Estimates for ideal, clean interfaces

ML-estimated r2SCAN+rVV10 run on Cmc21 Si2N2O(100) on P-3m1 SrMg2Bi2(0001) finished: W_sep = 1.77 J/m^2